BaCaMgSbP in Cmc2_1 / ML-r2SCAN+rVV10 / bulk over shear modulus 1.57
Al2In3Ga2N7 in Cc, at 300 K / ML-r²SCAN / isochoric heat capacity 2.31 MJ/(m³ K)
CaAu2InAl in I-4m2 / ML-r²SCAN / reflectance (550 nm) 66.5 %
Sr6AlSi2 in C2/m / ML-r²SCAN / reflectance (650 nm) 45.3 %
Pt3Ga2 in C2/m / ML-r²SCAN / states at the Fermi level 0.271 per eV per atom
BaNiHg3 in Cmcm / ML-r²SCAN / universal anisotropy index 1.56
Ca2NbN3 in Cmc21 / ML-r²SCAN / hole polaron mass 6.4 m_e
Sr3Al2Ge6I16Cl8 in P-1 / ML-HSE06+D3 / magnetic moment 0.000 μB per atom
AgNi2F5 in Cmcm / ML-r²SCAN / lead of parallel spins over the best other order -15 meV per magnetic atom
CsRb2Al3F12 in I41/amd / ML-r2SCANh / volume 14.9 Å³ per atom
MnPd3(AsO4)6 in P1 / ML-r2SCAN+U shifted to the HSE06 gap / onset of direct absorption at 1 per μm 2.08 eV
Nb2Ni7As3 in Cmm2 / ML-r²SCAN / states at the Fermi level 0.620 per eV per atom
ScTiFeRu2Rh3B2 in P2/m / ML-r²SCAN / lead of parallel spins over the best other order -14 meV per magnetic atom
La5Ti12In4Ga2Bi in I4/mcm / ML-r²SCAN / elastic constant (C11) 126 GPa
Ni3Ga2O6 in I4/mmm / ML-r²SCAN / universal anisotropy index 0.41
Cs(110) on top of Cu2HgGeS4(001) / ML-r2SCAN+rVV10 / shortest distance across 3.20 Å